formula & symmetry & theory & imaginary dielectric function ε$_2$ (interband only) at 1 eV \\
\hline
SrGa2VGe & R-3m & ML-DFT-r2SCAN & 18.2 \\
hexagonal SiMoFe$_2$P$_4$ & No. 187 & ML-DFT-r2SCAN & 19.5 \\
tetragonal CaRh$_2$Si$_2$N & No. 139 & ML-DFT-r2SCAN & 14.3 \\
monoclinic Mg$_2$Pd$_8$Ag & No. 12 & ML-DFT-r2SCAN & 40.3 \\
La21Fe7Cu7Sn3 & P21/c & ML-DFT-r2SCAN & 38.4 \\
monoclinic La$_4$Zn$_5$InCo & No. 7 & ML-DFT-r2SCAN & 41.8 \\
Ca3GaIn2 & Cmmm & ML-DFT-r2SCAN & 12.6 \\
BaNiIrMg2 & I-4m2 & ML-DFT-r2SCAN & 25.6 \\